ML estimates for materials that may not exist

Task: estimate the ML-r2SCAN, of the electrons alone, at long wavelengths result for SrGdAl3O7 (R3).
Answer: refr. index 1.76